# Approximate values from a learned model for materials that may not exist (not first-principles results)

When a neutral tellurium vacancy in Hf2Te11 (space group C2/m) (Te-rich) is calculated with ML-r²SCAN, the formation enthalpy is 0.54 eV.
When a neutral oxygen vacancy in Ba4Ir4O13 (space group R-3m) (O-rich) is calculated with ML-r²SCAN, the formation enthalpy is 2.36 eV.
We ran ML-r2SCAN+rVV10 on a neutral selenium vacancy in CdInPSe (space group R3m) (Se-rich) and found that its formation enthalpy is 2.77 eV.
When a neutral Ge vacancy in In3RuGe3Sn2 (space group P-62m) (Ge-rich) is calculated with ML-r²SCAN, the formation enthalpy is 0.11 eV.